Machine-learning estimates, not calculations

Te at a site normally held by O paired with substitutional Sc on the Hf site at nearest-neighbour distance in polar orthorhombic HfO2 (Pca21) was studied in estimated HSE06 (remark: shallow levels aren't counted), where its -1/-3 level, VBM-referenced equals 5.76 eV.